Machine-learning estimates, not calculations

Formula & Theory & Remark & Work of interfacial separation [J m-2] \\
\hline
hexagonal MoSe$_2$(0001) with a L21 Co$_2$FeGa(100) overlayer & ML-estimated r2SCAN+rVV10 & this method failed a lab check: work of separation & 1.34 \\
tetragonal FePd(001) with an orthorhombic PtSi(100) overlayer & ML-estimated r2SCAN+rVV10 & - & 4.04 \\